AgNbO₃/CaZrO₃ on a (001) K₀.₅Ag₀.₅Ta₀.₇₅Sb₀.₂₅O₃ substrate; an ML model of a dielectric-dependent hybrid with spin–orbit coupling (remark: this method failed a lab check); valence band offset Ev(AgNbO₃) − Ev(CaZrO₃) 1.2 eV
KTa0.5Nb0.5O3/KNbO3 on KNbO3(001); an ML model of a dielectric-dependent hybrid with spin–orbit coupling (remark: this method failed a lab check); valence band offset Ev(KTa₀.₅Nb₀.₅O₃) − Ev(KNbO₃) -0.1 eV
Y0.5Bi0.5ScO3/YScO3 on Ca0.5Pb0.5HfO3(001); an ML model of a dielectric-dependent hybrid with spin–orbit coupling (remark: this method failed a lab check); valence band offset Ev(Y₀.₅Bi₀.₅ScO₃) − Ev(YScO₃) 0.8 eV
Ba₀.₅Sr₀.₅Zr₀.₂₅Ti₀.₇₅O₃/LaLuO₃ on a (001) SrTiO₃ substrate; an ML model of a dielectric-dependent hybrid with spin–orbit coupling (remark: this method failed a lab check); valence band offset Ev(Ba₀.₅Sr₀.₅Zr₀.₂₅Ti₀.₇₅O₃) − Ev(LaLuO₃) -0.4 eV
PbTi₀.₂₅Ge₀.₇₅O₃/YGa₀.₇₅Lu₀.₂₅O₃ on a (001) NaTaO₃ substrate; an ML model of a dielectric-dependent hybrid with spin–orbit coupling (remark: this method failed a lab check); valence band offset Ev(PbTi₀.₂₅Ge₀.₇₅O₃) − Ev(YGa₀.₇₅Lu₀.₂₅O₃) 0.9 eV
β-Al₀.₂₅In₀.₅Ga₁.₂₅O₃/β-Al₀.₂₅Ga₁.₇₅O₃ on a (−201) β-AlIn₀.₂₅Ga₀.₇₅O₃ substrate; an ML model of a dielectric-dependent hybrid with spin–orbit coupling (remark: this method failed a lab check); valence band offset Ev(β-Al₀.₂₅In₀.₅Ga₁.₂₅O₃) − Ev(β-Al₀.₂₅Ga₁.₇₅O₃) 0.4 eV
β-In₀.₂₅Ga₁.₇₅O₃/β-Al₁.₂₅In₀.₅Ga₀.₂₅O₃ on a (001) β-Al₀.₅In₀.₅GaO₃ substrate; an ML model of a dielectric-dependent hybrid with spin–orbit coupling (remark: this method failed a lab check); valence band offset Ev(β-In₀.₂₅Ga₁.₇₅O₃) − Ev(β-Al₁.₂₅In₀.₅Ga₀.₂₅O₃) 0.2 eV
BiAl0.75Sc0.25O3/PbSnO3 on Ba0.5Pb0.5TiO3(001); an ML model of a dielectric-dependent hybrid with spin–orbit coupling (remark: this method failed a lab check); valence band offset Ev(BiAl₀.₇₅Sc₀.₂₅O₃) − Ev(PbSnO₃) 0.1 eV
YGa₀.₂₅Lu₀.₇₅O₃/PbZrO₃ on a (001) PbSnO₃ substrate; an ML model of a dielectric-dependent hybrid with spin–orbit coupling (remark: this method failed a lab check); valence band offset Ev(YGa₀.₂₅Lu₀.₇₅O₃) − Ev(PbZrO₃) -0.5 eV
β-Al₀.₇₅Ga₁.₂₅O₃/β-Al₁.₂₅Ga₀.₇₅O₃ on a (001) β-Al₀.₅In₀.₂₅Ga₁.₂₅O₃ substrate; an ML model of a dielectric-dependent hybrid with spin–orbit coupling (remark: this method failed a lab check); valence band offset Ev(β-Al₀.₇₅Ga₁.₂₅O₃) − Ev(β-Al₁.₂₅Ga₀.₇₅O₃) 0.1 eV
LaInO₃/KNbO₃ on a (001) BaHf₀.₅Sn₀.₅O₃ substrate; an ML model of a dielectric-dependent hybrid with spin–orbit coupling (remark: this method failed a lab check); valence band offset Ev(LaInO₃) − Ev(KNbO₃) -0.3 eV
β-AlIn₀.₅Ga₀.₅O₃/β-Al₀.₂₅In₀.₅Ga₁.₂₅O₃ on a (001) β-Ga₂O₃ substrate; an ML model of a dielectric-dependent hybrid with spin–orbit coupling (remark: this method failed a lab check); valence band offset Ev(β-AlIn₀.₅Ga₀.₅O₃) − Ev(β-Al₀.₂₅In₀.₅Ga₁.₂₅O₃) -0.2 eV
β-AlGaO₃/β-Ga₂O₃ on a (−201) β-In₀.₅Ga₁.₅O₃ substrate; an ML model of a dielectric-dependent hybrid with spin–orbit coupling (remark: this method failed a lab check); valence band offset Ev(β-AlGaO₃) − Ev(β-Ga₂O₃) -0.1 eV
La0.5Bi0.5YO3/BaSnO3 on KNbO3(001); an ML model of a dielectric-dependent hybrid with spin–orbit coupling (remark: this method failed a lab check); valence band offset Ev(La₀.₅Bi₀.₅YO₃) − Ev(BaSnO₃) 1.8 eV
NaSbO₃/Sr₀.₅Pb₀.₅TiO₃ on a (001) KTaO₃ substrate; an ML model of a dielectric-dependent hybrid with spin–orbit coupling (remark: this method failed a lab check); valence band offset Ev(NaSbO₃) − Ev(Sr₀.₅Pb₀.₅TiO₃) -1.6 eV
La₀.₅Bi₀.₅Al₀.₇₅Sc₀.₂₅O₃/SrHfO₃ on a (001) LaAlO₃ substrate; an ML model of a dielectric-dependent hybrid with spin–orbit coupling (remark: this method failed a lab check); valence band offset Ev(La₀.₅Bi₀.₅Al₀.₇₅Sc₀.₂₅O₃) − Ev(SrHfO₃) 0.8 eV
SrZr₀.₅Hf₀.₅O₃/LaAl₀.₅Y₀.₅O₃ on a (001) NaNbO₃ substrate; an ML model of a dielectric-dependent hybrid with spin–orbit coupling (remark: this method failed a lab check); valence band offset Ev(SrZr₀.₅Hf₀.₅O₃) − Ev(LaAl₀.₅Y₀.₅O₃) -0.4 eV
β-AlIn₀.₅Ga₀.₅O₃/β-Al₁.₂₅In₀.₂₅Ga₀.₅O₃ on a (001) β-Al₀.₇₅In₀.₅Ga₀.₇₅O₃ substrate; an ML model of a dielectric-dependent hybrid with spin–orbit coupling (remark: this method failed a lab check); valence band offset Ev(β-AlIn₀.₅Ga₀.₅O₃) − Ev(β-Al₁.₂₅In₀.₂₅Ga₀.₅O₃) 0.2 eV
β-Al₀.₇₅Ga₁.₂₅O₃/β-Al₁.₅Ga₀.₅O₃ on a (010) β-Al₀.₂₅Ga₁.₇₅O₃ substrate; an ML model of a dielectric-dependent hybrid with spin–orbit coupling (remark: this method failed a lab check); valence band offset Ev(β-Al₀.₇₅Ga₁.₂₅O₃) − Ev(β-Al₁.₅Ga₀.₅O₃) 0.2 eV
β-AlGaO₃/β-AlIn₀.₂₅Ga₀.₇₅O₃ on a (010) β-Ga₂O₃ substrate; an ML model of a dielectric-dependent hybrid with spin–orbit coupling (remark: this method failed a lab check); valence band offset Ev(β-AlGaO₃) − Ev(β-AlIn₀.₂₅Ga₀.₇₅O₃) 0.1 eV
KTaO₃/Sr₀.₅Pb₀.₅Zr₀.₅Sn₀.₅O₃ on a (001) GdScO₃ substrate; an ML model of a dielectric-dependent hybrid with spin–orbit coupling (remark: this method failed a lab check); valence band offset Ev(KTaO₃) − Ev(Sr₀.₅Pb₀.₅Zr₀.₅Sn₀.₅O₃) -0.9 eV
β-Al1.5Ga0.5O3/β-Al0.25In0.25Ga1.5O3 on β-Ga2O3(010); an ML model of a dielectric-dependent hybrid with spin–orbit coupling (remark: this method failed a lab check); valence band offset Ev(β-Al₁.₅Ga₀.₅O₃) − Ev(β-Al₀.₂₅In₀.₂₅Ga₁.₅O₃) -0.1 eV
PbZr₀.₂₅Ti₀.₇₅O₃/LaGaO₃ on a (001) YAl₀.₂₅Lu₀.₇₅O₃ substrate; an ML model of a dielectric-dependent hybrid with spin–orbit coupling (remark: this method failed a lab check); valence band offset Ev(PbZr₀.₂₅Ti₀.₇₅O₃) − Ev(LaGaO₃) 1.0 eV
La₀.₅Y₀.₅GaO₃/LaGa₀.₅Sc₀.₅O₃ on a (001) Sr₀.₅Pb₀.₅Zr₀.₅Hf₀.₅O₃ substrate; an ML model of a dielectric-dependent hybrid with spin–orbit coupling (remark: this method failed a lab check); valence band offset Ev(La₀.₅Y₀.₅GaO₃) − Ev(LaGa₀.₅Sc₀.₅O₃) 0.0 eV
NaTa₀.₂₅Sb₀.₇₅O₃/CaZr₀.₇₅Ti₀.₂₅O₃ on a (001) CaZrO₃ substrate; an ML model of a dielectric-dependent hybrid with spin–orbit coupling (remark: this method failed a lab check); valence band offset Ev(NaTa₀.₂₅Sb₀.₇₅O₃) − Ev(CaZr₀.₇₅Ti₀.₂₅O₃) -0.2 eV
BaZr₀.₂₅Hf₀.₇₅O₃/SrHfO₃ on a (001) KNbO₃ substrate; an ML model of a dielectric-dependent hybrid with spin–orbit coupling (remark: this method failed a lab check); valence band offset Ev(BaZr₀.₂₅Hf₀.₇₅O₃) − Ev(SrHfO₃) 0.1 eV
KNbO₃/PbSnO₃ on a (001) CaTiO₃ substrate; an ML model of a dielectric-dependent hybrid with spin–orbit coupling (remark: this method failed a lab check); valence band offset Ev(KNbO₃) − Ev(PbSnO₃) -0.7 eV
K₀.₅Na₀.₅SbO₃/SrHfO₃ on a (001) KTaO₃ substrate; an ML model of a dielectric-dependent hybrid with spin–orbit coupling (remark: this method failed a lab check); valence band offset Ev(K₀.₅Na₀.₅SbO₃) − Ev(SrHfO₃) -0.2 eV
KTaO3/Ba0.5Pb0.5Zr0.75Ti0.25O3 on PbSnO3(001); an ML model of a dielectric-dependent hybrid with spin–orbit coupling (remark: this method failed a lab check); valence band offset Ev(KTaO₃) − Ev(Ba₀.₅Pb₀.₅Zr₀.₇₅Ti₀.₂₅O₃) -0.6 eV
β-Al₀.₇₅In₀.₅Ga₀.₇₅O₃/β-Al₁.₅In₀.₅O₃ on a (001) β-Ga₂O₃ substrate; an ML model of a dielectric-dependent hybrid with spin–orbit coupling (remark: this method failed a lab check); valence band offset Ev(β-Al₀.₇₅In₀.₅Ga₀.₇₅O₃) − Ev(β-Al₁.₅In₀.₅O₃) 0.4 eV
β-Al0.25In0.5Ga1.25O3/β-Al1.5Ga0.5O3 on β-Al0.25In0.25Ga1.5O3(001); an ML model of a dielectric-dependent hybrid with spin–orbit coupling (remark: this method failed a lab check); valence band offset Ev(β-Al₀.₂₅In₀.₅Ga₁.₂₅O₃) − Ev(β-Al₁.₅Ga₀.₅O₃) 0.4 eV
β-AlGaO3/β-AlIn0.5Ga0.5O3 on β-Al0.5Ga1.5O3(010); an ML model of a dielectric-dependent hybrid with spin–orbit coupling (remark: this method failed a lab check); valence band offset Ev(β-AlGaO₃) − Ev(β-AlIn₀.₅Ga₀.₅O₃) 0.0 eV